{"compound": "PdCu6Sn", "space_group": "P-6m2", "method": "ML-DFT (r2SCAN)", "reflectance at 450 nm [%]": 59}
{"compound": "H16Se40Br7O8F", "space_group": "P2_1/c, monoclinic", "method": "ML-r²SCAN+rVV10", "Ranganathan–Ostoja-Starzewski anisotropy index": 0.8}